Predictions of a model fitted to DFT (not calculations):

ML-r2SCAN gives orthorhombic La2TiS5 (Pnma) a polaronic electron mass of 3.00 mₑ. ML-r2SCAN gives monoclinic Y2CrN4 (P2_1/m) a polaronic electron mass of 1.91 mₑ. ML-r2SCAN gives orthorhombic KNaLaNbO5 (P2_12_12) a polaronic electron mass of 3.63 mₑ. ML-r2SCAN predicts that orthorhombic BaSrNb2O7 (C222) has a polaronic electron mass of 1.59 mₑ.